Predictions of a model fitted to DFT for possibly hypothetical materials (not simulated directly)

According to ML-r²SCAN, triclinic In12Na7O24 in No. 2 has a predicted band gap of 0.12 eV.